1. tetragonal MgPt5Sb [P4/mmm], (001) surface: ML-r2SCAN meta-GGA workfunction 4.89 eV